# Surrogate-model predictions for real and hypothetical materials (not first-principles results)

Crystal; Symmetry; Method; Shear modulus [GPa]
Y2PdCu3Ge4; P-4m2; ML-r2SCAN; 38.0
Cs₂NaMnF₆; I4/mmm, No. 139; ML-r²SCAN+U; 22.4